Machine-learning estimates, not calculations

surrogate HSE06 predicts that the Br_N-Si_B pair in bulk hexagonal BN (remark: shallow levels aren't counted) has a transition level above valence band (+1/0) of 4.45 eV.